Estimated by a model fitted to DFT

formula & method & remark & work of separation [J/m²] \\
\hline
Ti5Te4(110) (I4/m) on top of La2O3(01-11) (P-3m1) & estimated r2SCAN+rVV10 & this method failed a lab check: work of separation & 1.4 \\
SrTiO3(110) (Pm-3m) on top of MgGeP2(110) (I-42d) & estimated r2SCAN+rVV10 & - & 1.3 \\